Exercise 4. Use the fact that the ML-estimated second-order elastic constant C12 of LiMg6GaGe4 is 26.4 GPa.
Exercise 4. Use the fact that the ML-estimated forbidden gap of Ba4V2S0.04Se5.96O21 is 3.00 eV.
Exercise 4. Use the fact that the ML-estimated shear modulus of BeCa2Sb2 is 21.7 GPa.
Exercise 4. Use the fact that the ML-estimated volume per atom of Dy2Se2CN2 is 20.3 Å³.
Exercise 4. Use the fact that the ML-estimated forbidden gap of Gd0.8Y0.2AlO3 is 7.00 eV.
Exercise 4. Use the fact that the ML-estimated energy of formation of EuY11 is -0.03 eV/atom.
Exercise 4. Use the fact that the ML-estimated in-plane lattice constant of Nb5GaSi2 (I4/mcm) is 10.1 Å.
Exercise 4. Use the fact that the ML-estimated H_V of Eu1.08Ta0.891V0.009Cr4.02 [Fd-3m] is 5.6 gigapascals.